Predictions of a model fitted to DFT for possibly hypothetical materials (not calculations).

With ML-r²SCAN with HSE06 band edges, we obtain for the LaS/Si(111) interface (remark: this method failed a lab check) an n-type barrier height of 0.58 eV.
With ML-r²SCAN with HSE06 band edges, we obtain for YPd3 on ZnO(000-1) (remark: this method failed a lab check) an n-type barrier height of 0.00 eV.
With ML-r²SCAN with HSE06 band edges, we obtain for the ErH2/AlGaN2(10-10) interface (remark: this method failed a lab check; 4f levels left out) an n-type barrier height of 1.52 eV.
Calculations on the Ti2Pd3/β-Ga2O3(100) interface with ML-r²SCAN with HSE06 band edges (remark: this method failed a lab check) yield an n-type barrier height of 0.24 eV.
With ML-r²SCAN with HSE06 band edges, we obtain for NiGa on InAlAs2(001) (remark: this method failed a lab check) an n-type barrier height of 0.61 eV.
Calculations on the Ru/6H-SiC(0001) interface with ML-r²SCAN with HSE06 band edges (remark: this method failed a lab check) yield an n-type barrier height of 1.69 eV.
With ML-r²SCAN with HSE06 band edges, we obtain for the LaIr2/Ge(111) interface (remark: this method failed a lab check) an n-type barrier height of 0.51 eV.
With ML-r²SCAN with HSE06 band edges, we obtain for the Ca2In/Si(100) interface, with Sb segregated at the interface (remark: this method failed a lab check) an n-type barrier height of 0.30 eV.
With ML-r²SCAN with HSE06 band edges, we obtain for the TaSn2/c-BN(001) interface (remark: this method failed a lab check) an n-type barrier height of 3.03 eV.
With ML-r²SCAN with HSE06 band edges, we obtain for the Ru2Si/4H-SiC(0001) interface (remark: this method failed a lab check) an n-type barrier height of 1.35 eV.
Calculations on the NbO/O-terminated diamond(110) interface with ML-r²SCAN with HSE06 band edges (remark: this method failed a lab check) yield an n-type barrier height of 3.37 eV.
Calculations on the Nb5Si3/Ge(100) interface with ML-r²SCAN with HSE06 band edges (remark: this method failed a lab check) yield an n-type barrier height of 0.54 eV.
With ML-r²SCAN with HSE06 band edges, we obtain for TiCr2 on Ga2AsSb(001) (remark: this method failed a lab check) an n-type barrier height of 0.13 eV.
With ML-r²SCAN with HSE06 band edges, we obtain for PdGa5 on AlP(001) (remark: this method failed a lab check) an n-type barrier height of 0.77 eV.
Calculations on the Zr2Cu/4H-SiC(0001) interface with ML-r²SCAN with HSE06 band edges (remark: this method failed a lab check) yield an n-type barrier height of 1.21 eV.
Calculations on CaMg2 on Si(111), with segregated H with ML-r²SCAN with HSE06 band edges (remark: this method failed a lab check) yield an n-type barrier height of 0.43 eV.
Calculations on ScRh on CdZnTe2(001) with ML-r²SCAN with HSE06 band edges (remark: this method failed a lab check) yield an n-type barrier height of 0.58 eV.
Calculations on the ZrNi/InAlP2(001) interface with ML-r²SCAN with HSE06 band edges (remark: this method failed a lab check) yield an n-type barrier height of 0.94 eV.
Calculations on the Ti3Pt/ZnS(001) interface with ML-r²SCAN with HSE06 band edges (remark: this method failed a lab check) yield an n-type barrier height of 1.06 eV.
With ML-r²SCAN with HSE06 band edges, we obtain for VPd2 on diamond(111) (remark: this method failed a lab check) an n-type barrier height of 3.95 eV.
With ML-r²SCAN with HSE06 band edges, we obtain for the ZrNi2Si2/β-Ga2O3(001) interface (remark: this method failed a lab check) an n-type barrier height of 0.18 eV.
With ML-r²SCAN with HSE06 band edges, we obtain for the HfMo2/AlGaN2(0001) interface (remark: this method failed a lab check) an n-type barrier height of 1.23 eV.
Calculations on the ScPt/In2AsP(001) interface with ML-r²SCAN with HSE06 band edges (remark: this method failed a lab check) yield an n-type barrier height of -0.23 eV.
With ML-r²SCAN with HSE06 band edges, we obtain for the HfW2/InAlP2(001) interface (remark: this method failed a lab check) an n-type barrier height of 0.96 eV.